trigonal Al2Ge2Ir2O9 (space group P3)
functional: ML-DFT-r2SCAN
estimated E_g: 1.20 eV